A fitted model's guesses for real and hypothetical materials

| crystal | space group | system | method | remark | result |
|---|---|---|---|---|---|
| KBrO4 | No. 62 | - | ML-HSE06 | - | static dielectric constant 5.95 |
| Zr2WN4 | P-3c1 | - | ML-r2SCAN | - | bulk modulus 254 GPa |
| RbAcTiSe4 | No. 11 | neutral selenium vacancy defect, Se-rich | ML-r²SCAN+rVV10 | - | E_form 3.91 eV |
| RbZr2S(HPS4)(PS4) | No. 11 | - | ML-r²SCAN+U and HSE06 | - | static dielectric constant 8.0 |
| PdHf15O32 | P1 | - | ML-HSE06 | - | predicted Eg 3.26 eV |
| amorphous Ti58Zr25Cu17 oxide | - | - | ML-r²SCAN+rVV10 | a learned potential made the glass | material density 4.63 g/cc |
| Sn(110) [I4_1/amd] covered by BAs(110) [F-43m] | - | - | ML-r²SCAN+rVV10 | this method failed a lab check | work of separation (WoS) 1.26 J/m2 |
| Cu3Au(111) on Al2O3(11−20) (corundum structure) | - | - | ML-r²SCAN+rVV10 with HSE06 band edges | - | n-type SBH 3.39 eV |
| BaZn/SiO2 | - | - | ML-r2SCAN | a learned potential made the glass; this method failed a lab check | effective workfunction Φ_eff 2.83 eV |
| Rb2ZrO3 | No. 63 | - | ML-r2SCAN | without LO-TO splitting | highest optical phonon frequency at Γ 732 cm⁻¹ |
| In(101) on YF3(111) (β-YF3 structure) | - | - | ML-r²SCAN+rVV10 | this method failed a lab check | interfacial cleavage energy 0.36 J/m2 |
| AcGa2N3 | No. 36 | - | ML-HSE06 | - | predicted Eg 2.60 eV |